Surrogate-model predictions

Compound  System  Method  E_bind ((Sc_Hf–N_i)[0] formed from Sc_Hf[-] + N_i[+], energy released on pairing) [eV]
m-HfO2  complex of an interstitial N atom and Sc substituting for Hf  ML-DFT-HSE06  0.62